Crystal  Symmetry  Case  Theory  Result
C3H9Br2N  #14  -  ML-r2SCAN+rVV10  mean electron mass 1.61 electron masses
fcc Ni  -  dilute La impurity  ML-r2SCAN  heat of solution from its element 2.21 eV
Ca10As2Se7(010) slab  #2  -  ML-r2SCAN  ionization potential 3.87 eV
YMg6Cu6  Immm  (051) surface  ML-r2SCAN  surface energy 1.16 J/m²
NdPt2B  #180  neutral point defect V_Nd, μ_Nd at the Nd-rich limit  ML-r2SCAN  defect formation energy 4.11 eV
AlTi7O8  #225  neutral point defect V_Ti, μ_Ti at the Ti-rich limit  ML-r2SCAN  defect formation energy 0.20 eV
VNi2 on a Si(001) substrate, with N segregated at the interface  -  -  ML-r2SCAN  interface energy -0.23 J/m²
ZrMnGe2(112) slab  #71  -  ML-RPBE  adsorption energy of H by RPBE -0.46 eV